Machine-learning estimates, not calculations

crystal & method & remark & work of separation [J/m²] \\
\hline
Pm-3m TiTc(100) on P63/mmc Co(0001) & ML-predicted r2SCAN+rVV10 & - & 4.4 \\
I-43d Cu15Si4(100) on P63/mmc AuSn(10-11) & ML-predicted r2SCAN+rVV10 & - & 2.04 \\
Fm-3m MnO(100) on Fm-3m NaCl(100) & ML-predicted r2SCAN+rVV10 & - & 0.4 \\
WC-type ZrTe(10-10) on top of trigonal Si3N4(10-10) & ML-predicted r2SCAN+rVV10 & this method failed a lab check: work of separation & 0.75 \\